Task: estimate the ML-r2SCAN meta-GGA result for Ta$_{16.2}$Si$_{8.9}$Hf$_{5.5}$O$_{69.4}$ glass (remark: a learned potential made the glass).
Answer: ε$_{s}$ 11.9

Task: estimate the ML-r2SCAN meta-GGA result for Te$_{17}$Zr$_{9.7}$Si$_{6.7}$O$_{66.7}$ glass (remark: a learned potential made the glass).
Answer: ε$_{s}$ 14.9